crystal  space group  theory  mean electron mass [electron masses]
Li$_{13}$H$_{16}$S  Cc  ML-r2SCAN+rVV10  2.2
C$_{14}$H$_{14}$Cl$_{2}$Br$_{2}$OLi  P$\bar{1}$  ML-r2SCAN+rVV10  6
Ca$_{5}$O$_{4}$Cl$_{2}$  Ibam  ML-r2SCAN  0.6
Cs$_{3}$NbSe$_{4}$  C2/c  ML-r2SCAN+rVV10  2.3
Rb$_{2}$Zn$_{3}$(P$_{2}$O$_{7}$)$_{2}$  P2$_{1}$  ML-r2SCAN  0.5
C6H5Cu2N5  P21/c  ML-r2SCAN+rVV10  4
KRbBr3F15  C2/c  ML-r2SCAN  10
Ba$_{2}$Cl$_{2}$S  P$\bar{3}$m1  ML-r2SCAN  0.7
LaBe₃AgHgTe₆  P2/m  ML-r2SCAN+rVV10  0.5
Ag$_{2}$InSbO$_{6}$  Ibca  ML-r2SCAN+rVV10  3
KNa14LuMg2Cl22  Ama2  ML-r2SCAN+rVV10  0.5
TiCrSi$_{4}$O$_{10}$  P4$_{2}$/n  ML-r2SCAN+U  18
C$_{11}$H$_{9}$N$_{3}$O$_{2}$At  P2$_{1}$  ML-r2SCAN+rVV10  8
KIrF$_{4}$  C2/m  ML-r2SCAN+U+rVV10  2.7
Mg$_{2}$Am$_{3}$As$_{3}$O$_{14}$  R$\bar{3}$m  ML-r2SCAN  12
C$_{16}$H$_{18}$Cu$_{4}$I$_{4}$O$_{6}$  P$\bar{1}$  ML-r2SCAN+rVV10  9
FrNaLi2Ag4Br8  Pmc21  ML-r2SCAN+rVV10  0.3
C$_{17}$H$_{10}$CaF$_{5}$N$_{4}$O$_{2}$  P$\bar{1}$  ML-r2SCAN+rVV10  8
Ag$_{2}$LaAcTe$_{4}$  P2/m  ML-r2SCAN+rVV10  0.6
Hg(HF)(AsF$_{6}$)$_{2}$  P2$_{1}$/c  ML-r2SCAN  0.9
Ba3HgIrO6  I-43m  ML-HSE06  4
CuCo2AuO4  Pbca  ML-r2SCAN+U  1.2
Cu7P3Pd7W7O49  P21  ML-r2SCAN  8
SrCrGe(PO$_{4}$)$_{3}$  R$\bar{3}$  ML-r2SCAN+U  10
Ac(NO$_{3}$)$_{3}$  P2$_{1}$/c  ML-r2SCAN+rVV10  6
Na$_{9}$Sb$_{4}$AuO$_{7}$  Pnnm  ML-r2SCAN+rVV10  0.8
PbBi$_{2}$Ta$_{2}$O$_{9}$  Cmc2$_{1}$  ML-r2SCAN  0.8
ordered Mg$_{0.2}$Zn$_{0.8}$Se  I$\bar{4}$  ML-HSE06 with spin-orbit coupling where it matters, over all directions  0.16
NiBr$_{2}$  P4$_{1}$  ML-r2SCAN+U+rVV10  6
InSiS$_{3}$  I4/m  ML-r2SCAN+rVV10  0.7
C13H15ClN4O3  P1  ML-r2SCAN+rVV10  8
Tl$_{2}$InI$_{3}$  Immm  ML-r2SCAN+rVV10  0.3